Calculated results with some random noise added

Crystal  Symmetry  Case  Method  Remark  Result
α-aluminum(III) oxide  No. 167  complex formed by Ca replacing Al and Ca replacing Al  approximate DFT-HSE06  -  binding energy (positive if they attract) (between neutral defects) 0.71 eV
elemental silicon (Si)  -  complex formed by a lattice vacancy and Te at a substitutional site  approximate DFT-HSE06  -  transition level above valence band (-1/-2) 1.28 eV
monoclinic hafnium(IV) oxide  No. 14  complex formed by Sc replacing Hf and Al replacing Hf  approximate DFT-HSE06  the host may rearrange around Al_Hf–Sc_Hf(0)  binding energy (positive if they attract) (Al_Hf(0) + Sc_Hf(0) → Al_Hf–Sc_Hf(0)) 2.05 eV
germanium (Ge)  -  complex formed by Li in an interstitial position and B at a substitutional site  approximate DFT-HSE06  -  binding energy (positive if they attract) (between neutral defects) 1.05 eV
zinc-blende boron monoarsenide  No. 216  interstitial Cl diffusion, charge state +1  approximate DFT-r2SCAN  -  migration barrier (in all three dimensions) 1.24 eV
tetragonal strontium titanium trioxide  No. 140  complex formed by Nb replacing Ti and Mg replacing Ti  approximate DFT-HSE06  sensitive to the host's soft mode; the perfect host can distort, which the reference lacks  binding energy (positive if they attract) (Mg_Ti(-2) + Nb_Ti(+1) → Mg_Ti–Nb_Ti(-1)) 0.05 eV
4H-carborundum  No. 186  complex formed by O replacing C and As replacing Si  approximate DFT-HSE06  -  transition level below conduction band (+3/+2) 3.81 eV
monoclinic zirconium(IV) oxide  No. 14  interstitial S diffusion, charge state +2  approximate DFT-r2SCAN  -  migration barrier (within the (1 0 0) plane) 2.51 eV
anatase (titanium(IV) oxide)  -  complex formed by H in an interstitial position and N replacing O  approximate DFT-HSE06  -  binding energy (positive if they attract) (between neutral defects) 2.05 eV
wurtzite GaN  P63mc  In on Ga's site next to interstitial N  approximate DFT-HSE06  -  transition level above valence band (+2/+1) 0.64 eV
ordered Hf₀.₅Zr₀.₅O₂  No. 7  complex formed by La replacing Hf and La replacing Hf, alloy with ordered site occupancy  approximate DFT-HSE06  the host may rearrange around La_Hf–La_Hf(+2); the host may rearrange around La_Hf–La_Hf(0); La_Hf–La_Hf can rearrange into a lower defect  transition level above valence band (+2/0) 0.66 eV
gallium monoarsenide (GaAs)  -  complex formed by Sn replacing Ga and an As antisite on the Ga site  approximate DFT-HSE06  -  transition level above valence band (+3/+2) 0.59 eV
C  Fd-3m  N on C's site next to O on C's site  approximate DFT-HSE06  -  binding energy (positive if they attract) (N_C(0) + O_C(-1) → N_C–O_C(-1)) 3.91 eV
alpha-quartz SiO2  P3221  Mg on Si's site next to interstitial Na  approximate DFT-HSE06  the host may rearrange around Mg_Si–Na_i(+1)  transition level above valence band (+1/0) 1.72 eV
aluminium nitride (AlN)  -  complex formed by interstitial N and O replacing N  approximate DFT-HSE06  the host may rearrange around O_N–N_i(+1)  transition level below conduction band (+1/0) 4.08 eV
beta-Ga2O3  C2/m  Cl on O's site next to Si on Ga's site  approximate DFT-HSE06  -  binding energy (positive if they attract) (Fermi level at the host's own trapped hole's level) -1.21 eV
BN  F-43m  C on N's site next to interstitial H  approximate DFT-HSE06  -  binding energy (positive if they attract) (Fermi level at the conduction band's bottom) -0.47 eV
rhombohedral perovskite lanthanum aluminium oxide  -  complex formed by a vacancy on the La sublattice and N replacing O  approximate DFT-HSE06  -  transition level above valence band (-3/-4) 2.95 eV
magnesium monoxide (MgO)  -  complex formed by N replacing O and Ga replacing Mg  approximate DFT-HSE06  -  transition level below conduction band (+1/0) 4.59 eV
Sc2O3  Ia-3  In migration by the vacancy mechanism, bixbyite, on Sc's site, paired with a vacancy of Sc, charge -3  approximate DFT-r2SCAN  -  migration barrier (in all three dimensions) 2.48 eV
quartz-type germanium(IV) oxide  -  complex formed by H in an interstitial position and F replacing O  approximate DFT-HSE06  -  binding energy (positive if they attract) (F_O(-1) + H_i(+1) → F_O–H_i(0)) 0.98 eV